Values estimated by a neural network for real and hypothetical materials.

trigonal ZrGa5Y3O14 in P321, #150, oxygen-site vacancy (VO), in the growth limit that most favours this defect; ML-r2SCAN with HSE06 band edges (remark: further charges may be stable); formation energy (EF = Eg/2): 0.2 eV
orthorhombic Cd3Na13 in Amm2, #38; ML-r2SCAN+rVV10; compression modulus: 11 GPa